A fitted model's guesses for materials that may not exist:

Zr4SiC3 (Cmcm) by ML-r2SCAN meta-GGA → bulk modulus B_0 192 GPa
MnCu2SnSe3S (P1) by ML-r²SCAN and PBEsol+U → clamped-ion dielectric permittivity ε(∞) 12.5
La2VIr3P4 (P-4m2) by ML-r2SCAN meta-GGA → bulk modulus B_0 161 GPa
crystalline Ti₃Mo in contact with amorphous ZrO₂ by ML-r2SCAN meta-GGA (remark: a learned potential made the glass; this method failed a lab check) → effective gate work function φ_m,eff 3.60 eV
MgTi on amorphous HfO2 by ML-r2SCAN meta-GGA (remark: a learned potential made the glass) → unrelaxed W_sep 2.36 J/m2
(301) tetragonal SbTi₄O₆ surface (P4/mbm, tetragonal) by ML-r2SCAN meta-GGA → electron work function 3.73 eV
hexagonal Mg₁₅Cr (P6̄m2, hexagonal) by ML-HSE06 hybrid DFT → estimated band gap 0.00 eV
monoclinic VO₂F (Cc, monoclinic) by ML-DD-r²SCANH → estimated band gap 3.72 eV
junction between β-AlGaO₃ and β-Al₀.₅In₀.₂₅Ga₁.₂₅O₃ on a (2̄01) β-Al₀.₂₅In₀.₂₅Ga₁.₅O₃ substrate by an ML model of a dielectric-dependent hybrid + spin-orbit coupling (remark: this method failed a lab check) → conduction band offset (β-Al₀.₅In₀.₂₅Ga₁.₂₅O₃ relative to β-AlGaO₃) -0.49 eV
Mg(0001) (P6₃/mmc)/InGaSb₂(100) (P4̄m2) [zincblende (110)] by ML-r²SCAN+rVV10 with HSE06 band edges (remark: this method failed a lab check) → n-type Schottky barrier height -0.07 eV
Si(001)/Co₂Si interface, with Sb segregated at the interface by ML-r2SCAN meta-GGA → interfacial energy 0.77 J/m2
rhombohedral Cs₂Li₃Mo₅H₁₅O₂₅ (R3̄, rhombohedral), O interstitial (Oᵢ) by ML-r²SCAN with HSE06 band edges (remark: further charges may be stable) → (0/-) charge transition level above the VBM 3.24 eV
Si(111)/ZrCu₅ interface by ML-r2SCAN meta-GGA → interfacial energy 0.29 J/m2
triclinic MgHf₁₅O₃₁ (P1, triclinic) by ML-PBE0 (remark: without LO-TO splitting) → highest Γ-point phonon frequency 796 cm-1
hexagonal La₃CuSnSe₇ (P6₃, hexagonal), substitutional Ba impurity at the La site (Ba_{La}) by ML-r²SCAN+rVV10 with HSE06 band edges (remark: further charges may be stable) → (0/-) charge transition level above the VBM 0.24 eV
SrLaCl5 (C2/c), Zr on La's site by ML-HSE06 hybrid DFT (remark: further charges may be stable) → (+/0) charge transition level above the VBM 3.53 eV
Au3FePt (P-1) by ML-r2SCAN meta-GGA → estimated band gap 0.00 eV
LaSbTe3 (Pnma), La on Sb's site, in the growth that favours it most by ML-r²SCAN+rVV10 with HSE06 band edges (remark: further charges may be stable) → E_form (E_F at midgap) 0.24 eV
YLuO3/AgNbO3 on NdGaO3(001) by an ML model of a dielectric-dependent hybrid + spin-orbit coupling (remark: this method failed a lab check) → valence band offset (YLuO₃ relative to AgNbO₃) -0.42 eV
Si₀.₄₂Mg₀.₃₁Y₀.₂₇O₁.₅₅₅ glass by an ML model of a learned potential → mass density 3.45 g/cm³
(001) monoclinic MgV₆Cu₇ surface (C2/m, monoclinic) by ML-r2SCAN meta-GGA → electron work function 3.70 eV
LiCl(001) with an Ir(001) overlayer by ML-r²SCAN+rVV10 with HSE06 band edges → n-type Schottky barrier height 4.24 eV
monoclinic HgBeCr₄Se₈ (C2/c, monoclinic) by ML-r2SCAN meta-GGA → estimated band gap 0.52 eV
Al₃Lu in contact with amorphous ZrO₂ by ML-r2SCAN meta-GGA (remark: a learned potential made the glass) → unrelaxed W_sep 2.43 J/m2
monoclinic C₁₂H₂₀N₂O₂ (C2/c, monoclinic) by ML-r²SCAN and r²SCAN+rVV10 → static k value 3.62
Te₀.₈₄Si₀.₁₆OxNy glass (N/(N+O) = 0.22) by ML-r²SCAN with HSE06's shift (remark: a learned potential made the glass; this method failed a lab check) → estimated E_g (Tauc) 3.11 eV
orthorhombic CaPtIn₂ (Cmcm, orthorhombic), Ca vacancy migration, path: the easiest by ML-r²SCAN on a learned potential's paths → migration barrier 1.44 eV
(111̄) monoclinic SbRuO₄ surface (P2/c, monoclinic) by ML-r2SCAN meta-GGA → IP 5.57 eV
(001) orthorhombic La₂SiS₄Se surface (Pbcm, orthorhombic), from the bulk band edges by ML-HSE06 hybrid DFT → IP 5.54 eV
NaPa3O8 (P42) by ML-HSE06 hybrid DFT → clamped-ion dielectric permittivity ε(∞) 4.57
(001) monoclinic Mn₂SiS₅ surface (C2/c, monoclinic) by ML-r2SCAN meta-GGA → IP 6.06 eV
Ge₂₉S₂₅Te₄₆ glass by ML-r²SCAN with HSE06's shift (remark: a learned potential made the glass; this method failed a lab check) → estimated E_g (Tauc) 0.77 eV